# Estimates from a network trained on simulations for real and hypothetical materials (not first-principles results)

According to ML-HSE06, Cs3CrS4 (R3m) has an estimated band gap of 1.25 eV.
According to ML-GW (G0W0 from r2SCAN), Ra2Mg3Ti3O11 (P-1) has an estimated band gap of 6.38 eV.
At the ML-DD-RSH-CAM with spin-orbit coupling level, Rb3SeS2 (Immm) shows an estimated band gap of 3.96 eV.
According to ML-HSE06, Cd2RuCl6 (C2/m) has an estimated band gap of 3.13 eV.